Surrogate-model predictions

Q: What does ML-HSE06 give for Mg on the C site paired with a C vacancy in charge state -2 in SiC (space group P63mc) (4H)?
A: The migration barrier is 4.72 eV.

Q: What does estimated HSE06 give for Se(i) carrying total charge +2 in Ge (space group Fd-3m) (diamond-cubic)?
A: The migration barrier is 1.42 eV.

Q: What does ML-r2SCAN give for interstitial F diffusion in NiSi (space group Pnma) (orthorhombic)?
A: The rate-limiting migration barrier is 0.54 eV.

Task: estimate the ML-predicted r2SCAN result for Cl_int [0] in C (diamond-cubic).
Answer: rate-limiting migration barrier 1.89 eV